Estimates, from a fitted model

For each compound: ML-estimated bulk modulus [GPa]; ML-estimated heat of formation [eV/atom]; ML-estimated elastic modulus [GPa]; ML-estimated heat conductivity [W/(m K)]
BiTeZr (P4/nmm), 60 -0.77 91 8.4
SmLuO3, 158 -3.85 197 2.30
PrNiS2, 84 -1.56 104 1.88
CuTi2Tl2, 92 -0.08 121 9.1
Mg2ZrO4, 145 -3.40 222 5.3
CdF7KZn2, 68 -2.68 71 2.16
EuPt3S4 (Pm-3), 123 -0.91 97 3.36
GdLi3Mn, 24.5 0.01 29.6 6.1
Nb7Ni5.8Pd0.2, 207 -0.23 231 12.8
Si2N, 94 -0.45 190 44.0
Co2GeS4, 79 -0.52 110 2.74
Al2BaGd2O7, 155 -3.62 227 2.70
As2Te5V3, 49.3 -0.40 69 1.76
As2Mg, 41.1 -0.41 52 3.98
Zr1.73Ni2Sn1.27, 144 -0.65 181 11.8
Co4O9P2, 100 -1.95 115 3.51
Rb3AlP2, 20.4 -0.64 23.1 1.06
CsF6LaZn, 41.2 -3.54 53 1.17
CdCrS4, 52 -0.59 56 2.15
GaNdSe3, 60 -1.49 69 0.93
AsHfSe, 111 -1.16 150 2.63
K0.997Na0.003FeSiTe4 (P31c), 16.5 -0.45 21.5 0.92
Gd2H8Mg, 67 -0.52 109 3.49
IrP2O7, 58 -1.89 91 6.1
Al0.61Fe0.39O2H, 135 -2.13 201 5.4
Cl2CoO6, 23.1 -0.32 34.4 2.28
CoF6Mg2, 95 -3.33 125 4.82
ScV2 (Fd-3m), 107 -0.02 67 14.4
Gd2Ge3Mn3O12, 131 -2.52 138 2.54
HC1.7P0.3N3, 18.8 0.13 26.7 5.6
Er2Si1.7Ge0.3O7, 173 -3.50 195 3.06
V3AuN0.97O0.03, 215 -0.62 229 8.1